# Predictions of a model fitted to DFT for materials that may not exist

Pb4ZrTi3O12 [I4mm], neutral Pb vacancy, Pb-rich / ML-r2SCAN meta-GGA / formation energy E_f 4.38 eV
Cu2NiNbS4 [Pmn2_1], neutral vacant Ni site (VNi), Ni-rich limit / ML-r2SCAN meta-GGA / formation energy E_f 0.91 eV
K3Mn12In2Ga5Se10 [P1], neutral vacant Mn site (VMn), Mn-rich limit / ML-r2SCAN+rVV10 / formation energy E_f 0.53 eV
Rb3La2PuS6 [C2/m], neutral vacant S site (VS), S-rich limit / ML-r2SCAN+rVV10 / formation energy E_f 4.93 eV
CuPd2O3 [Cmme], neutral Pd vacancy, Pd-rich / ML-r2SCAN+U / formation energy E_f 1.87 eV
MnSc4Se7 [Cm], neutral vacant Sc site (VSc), Sc-rich limit / ML-r2SCAN meta-GGA / formation energy E_f 5.54 eV
Lu2Ti2O7 [Fd-3m], neutral vacant O site (VO), O-rich limit / ML-r2SCAN meta-GGA / formation energy E_f 5.28 eV
Ti3AlC [Pm-3m], neutral vacant Ti site (VTi), Ti-rich limit / ML-r2SCAN meta-GGA / formation energy E_f 2.91 eV
NiPtP [P4/nmm], neutral vacant Ni site (VNi), Ni-rich limit / ML-r2SCAN meta-GGA / formation energy E_f 0.46 eV
ZnGaSbS [R3m], neutral vacant Zn site (VZn), Zn-rich limit / ML-r2SCAN+rVV10 / formation energy E_f 1.48 eV
SrPt2Ge [P6_3/mmc], neutral vacant Pt site (VPt), Pt-rich limit / ML-r2SCAN meta-GGA / formation energy E_f 1.03 eV
AlTi4C3 [P63/mmc], neutral C vacancy, C-rich / ML-r2SCAN meta-GGA / formation energy E_f 1.97 eV